Predictions of a model fitted to DFT for possibly hypothetical materials (not calculations).

[ML-r2SCAN+U shifted to the HSE06 gap] rhombohedral FeKF₆ [R3̄, No. 148]: index of refraction at 589 nm for light polarized perpendicular to the c-axis = 1.75
[ML-r2SCAN meta-GGA] tetragonal Mg₆PtLa [P4/mmm, No. 123]: 633 nm reflectance = 68.7 %